Formula & Space group & Theory & Remark & Bandgap (r2SCAN, SOC not included) [eV] \\
\hline
Lu₂RhTaO₆ & I4/m, No. 87 & ML-DFT-r2SCAN & - & 0.94 \\
Mg₂Al₂O₅ & P-3m1, No. 164 & ML-DFT-r2SCAN & - & 4.53 \\
Ca₂MgO₃ & Cmc2₁, No. 36 & ML-DFT-r2SCAN & - & 3.89 \\
C₁₇H₁₂Br₂N₄O₂S & P-1, No. 2 & ML-DFT-r2SCAN & - & 2.43 \\
MgCdCuB11N10 & P-1 & ML-DFT-r2SCAN & - & 1.34 \\
LaCu2GaO2Se2 & P4mm & ML-DFT-r2SCAN & - & 0.60 \\
Al₂Co₂As₂WO₁₃ & P4₂/mnm, No. 136 & ML-DFT-r2SCAN & - & 1.30 \\
Rb₂Pb₂O₃ & I2₁3, No. 199 & ML-DFT-r2SCAN & - & 1.93 \\
YI₂Cl & P-4, No. 81 & ML-DFT-r2SCAN & - & 3.29 \\
AgAsI₂Cl₂ & C2/c, No. 15 & ML-DFT-r2SCAN & - & 1.94 \\
Al₄As₂Se₆S₃ & P-1, No. 2 & ML-DFT-r2SCAN & - & 2.01 \\
LiAgVF₆ & P-31c, No. 163 & ML-DFT-r2SCAN & - & 0.97 \\
DyNiSb & F-43m, No. 216 & ML-DFT-r2SCAN & 4f levels left out & 0.40 \\
CaSrMgSbP & Cmc2₁, No. 36 & ML-DFT-r2SCAN & - & 1.26 \\
Nb2Al2MoO11 & P21/c & ML-DFT-r2SCAN & - & 2.40 \\
IrSbS4 & C2/m & ML-DFT-r2SCAN & - & 1.15 \\